## Cu4Zn8Sr2BaO15 [Cc], neutral O-site vacancy, O-rich
ML-r2SCAN results
defect formation energy: 2.60 eV